Surrogate-model predictions

ML-estimated HSE06 gives Fe replacing a Si atom next to a Se_N substitution in β-Si3N4 a binding energy for Fe_Si(-2) + Se_N(+1) → Fe_Si–Se_N(-1) of 2.15 eV.
ML-predicted HSE06 predicts that a complex of Cl on the O site and an extra, interstitial O atom in α-Al2O3 has a binding energy (positive if they attract) (Cl_O(+1) + O_i(+2) → Cl_O–O_i(+3)) of -0.02 eV.
surrogate HSE06 gives In on the Ge site next to Mg on the Ge site in germanium an energy gain upon In_Ge(-1) + Mg_Ge(-2) + h⁺ → In_Ge–Mg_Ge(-2) of -0.25 eV.
ML-HSE06 predicts that Ag on Hf's site next to a vacancy of O in monoclinic HfO2 has a pair binding energy for a Fermi level at the conduction band's bottom of 0.94 eV.
ML-predicted HSE06 gives La on Hf's site next to a vacancy of Zr in Hf0.5Zr0.5O2 in hafnia's polar orthorhombic form, with Hf and Zr in alternate (001) planes a pair binding energy at total charge -5 of -0.12 eV.
ML-predicted HSE06 gives the 1NN complex of the Y_In substitutional defect with S at a site normally held by O in bixbyite In2O3 (Ia-3) a complex binding energy for total charge +2 of 0.01 eV.
surrogate HSE06 gives Ag at a site normally held by Si with the Mg-on-Si substitution as its nearest neighbour in Si2N2O (Cmc21) a binding energy (positive if they attract) (Ag_Si(-3) + Mg_Si(-2) → Ag_Si–Mg_Si(-5)) of -2.42 eV.
surrogate HSE06 predicts that C occupying one O site immediately neighbouring the W-on-Sn substitution in rutile SnO2 has a binding energy of the +2 complex of 1.35 eV.
estimated HSE06 gives a Sb_Al substitution beside a Ge atom occupying an Al site in wurtzite AlN (P63mc) a binding energy (positive if they attract) (Fermi level at mid-gap) of -1.07 eV.
surrogate HSE06 gives Ge replacing a Ga atom paired with a Na_Ga substitution in InGaZnO4 (P2/m) (an ordered alloy) a binding energy for Ge_Ga(+1) + Na_Ga(0) → Ge_Ga–Na_Ga(+1) of 0.27 eV.
ML-estimated HSE06 gives the 1NN complex of the Cd-on-Si substitution with Cu occupying one Si site in HfSiO4 (I41/amd) a binding energy (positive if they attract) (Cd_Si(-1) + Cu_Si(-1) → Cd_Si–Cu_Si(-2)) of 0.41 eV.
estimated HSE06 gives a nearest-neighbor pair of substitutional selenium on the carbon sublattice and substitutional aluminum on the carbon sublattice in diamond (C) a complex binding energy for total charge 0 of 1.04 eV.
surrogate hybrid DFT (HSE06) predicts that a magnesium substitutional on titanium paired with a vanadium interstitial defect in anatase TiO2 has a binding energy (positive if they attract) (Mg_Ti(-2) + vanadium_i(+2) → Mg_Ti–vanadium_i(0)) of 0.73 eV.
estimated HSE06 gives a Li atom at an interstitial site beside substitutional Si on the Sc sublattice in bixbyite Sc2O3 a binding energy with pair and constituents neutral of 1.75 eV.
estimated HSE06 predicts that the Li_i-Zn_i complex in wurtzite ZnO (P63mc) has a charge-neutral pair binding energy of -0.32 eV.
ML-estimated HSE06 predicts that Sr occupying one La site paired with C at a site normally held by Al at nearest-neighbour distance in rhombohedral LaAlO3 (R-3c) has an energy gain upon C_Al(-1) + Sr_La(-1) → C_Al–Sr_La(-2) of 0.01 eV.
ML-predicted HSE06 gives a Li_Ga substitution next to a cobalt atom at an interstitial site in monoclinic Ga2O3 a binding energy when E_F lies at mid-gap of 2.59 eV.
surrogate HSE06 predicts that Sc on In's site next to Si on In's site in In0.5Ga0.5As, with In and Ga in alternate (001) planes (the real alloy is mostly random) has a complex binding energy with E_F at mid-gap of -0.02 eV.
ML-HSE06 predicts that a K atom occupying a Ga site paired with Mn at a Ga site in hexagonal GaN has a binding energy of the +2 complex of 0.8 eV.
ML-estimated HSE06 predicts that F on P's site next to Y on In's site in zinc-blende InP (F-43m) has a binding energy for F_P(+1) + Y_In(0) → F_P–Y_In(+1) of 0.68 eV.
ML-HSE06 gives the Se_O substitutional defect as a nearest neighbour of the Sc-on-Si substitution in alpha-quartz SiO2 a pair binding energy (Sc_Si(+1) + Se_O(+2) → Sc_Si–Se_O(+3)) of 4.57 eV.
ML-estimated HSE06 gives a nearest-neighbor pair of an extra, interstitial Mn atom and Ta at a W site in 2H-WS2 (P63/mmc) a binding energy of the pair in charge state +1 of 1.12 eV.
ML-predicted HSE06 gives Sc on the Ga site beside substitutional N on the Sb sublattice in zinc-blende GaSb a binding energy associated with N_Sb(0) + Sc_Ga(0) → N_Sb–Sc_Ga(0) of 0.59 eV.
ML-HSE06 predicts that the first-neighbour pair formed by the C_Si substitutional defect and F substituting for Ge in zinc-blende SiGe (F-43m) (an ordered alloy) has a complex binding energy for total charge +2 of 0.91 eV.